All results below come from a machine-learned surrogate that estimates what the named method would give; none is a calculation or measurement. Some random noise has been added.

Entry for the W(110)/S-ended Ti2SC(0001) (211 MAX structure) boundary decorated with 6.8 atoms of Al per square nanometre (remark: not checked against measurements): ML-predicted r2SCAN relaxed separation work = 1.44 J/m2.
With ML-predicted r2SCAN, the bulk-to-interface transfer energy (dopant energy at the best interface site minus that in the semiconductor) for one W atom in an interstitial position where ZrC meets Si(110) (remark: an idealized interface) is about -2.0 eV.
Next is the interface between Mo(110) and NbB(111) (CrB structure) containing a sheet density of 6.8e14 C atoms per cm² (remark: not checked against measurements), where ML-predicted r2SCAN puts the interfacial work of separation (both surfaces relaxed, impurity retained by the one that binds it more strongly) at 4.1 J/m2.
With ML-predicted r2SCAN, the separation energy per unit area (after relaxation, impurity kept on the side that minimizes the energy) for Co(0001) on molybdenum disilicide-type MoSi2(001) with 3.3 atoms of N per square nanometre trapped beneath the film (remark: not checked against measurements) is about 3.43 J/m2.
Using ML-predicted HSE06, we find that the defect-pair binding energy (all species neutral, positive for attraction) for a defect pair in CaF2 with Si at a site normally held by Ca next to O on the F sublattice is 7.7 eV.
For the pair binding energy (neutral charge states, negative if unbound) for an adsorbed Cl atom adjacent to a single H atom replacing S in monolayer MoS2, the ML-predicted HSE06 value is 1.63 eV.
For a system consisting of a single Cr atom replacing In with the Te_P substitutional defect as its nearest neighbour in zinc-blende InP, the ML-predicted HSE06 defect-pair binding energy (all species neutral, positive for attraction) is about 0.6 eV.
The table lists the ML-predicted HSE06 association energy (energy released on pairing, with all species neutral) for Ca on the Al sublattice and one H atom in place of a host O atom in adjacent positions in the Al2O3 (C2/m) lattice as 1.4 eV.
For SiGe (F-43m) containing an interstitial Au atom and Cr substituting for Ge as nearest neighbours (remark: all defects neutral), the defect-defect binding energy at the ML-predicted HSE06 level of theory is about 1.1 eV.
